Estimates, from a fitted model

# ML-estimated formation enthalpy [eV/atom]; ML-estimated bulk modulus B [GPa]; ML-estimated modulus of rigidity [GPa]
Y2Ga: -0.56 60 33
GaC: 0.21 134 90
Br13K7Pt3: -1.40 12.8 7.0
K3PO4: -2.52 38.9 17
Ru2Se3 (Fddd): -0.42 121 55
K3Na6TaPd3F26: -2.55 28.0 14
Nd2Mo2O9: -2.83 105 42
ScTe2: -1.12 47.1 27
FeSb: -0.08 84 57
Y5Te3: -1.23 60 32
YVSe4: -1.21 47.9 19
HoFe3F12: -3.00 46.6 30
Sr15Y2Cd3B2O24: -2.96 95 45
Ge4Bi2N4O5: -0.86 74 46
HoFe3O6: -2.28 173 69
BiMo3O7F7: -2.23 40.2 20
Mo7C3: -0.13 314 140
CrBe3 (I4/mmm): -0.12 136 130
Cs2KLuCl6: -2.51 19.6 10
Ni0.81N0.19: 0.05 198 71
K3AlN2: -0.50 43.2 18
ScCoO3: -2.59 215 110
Ga3Pb3N7: 0.13 120 58
Tb3V3Na2CO15: -2.85 87 39
BP0.01As0.99: -0.18 145 130
TaW7: -0.07 295 150
Ta5Si4: -0.58 223 130
Ce2SiPtO7: -2.90 146 57
Al2Ga: -0.04 73 27
ScClO: -3.34 42.5 28
Rb4I3Br: -1.79 12.0 5.4
Ho2Pd2O7 (Fd-3m): -2.16 208 90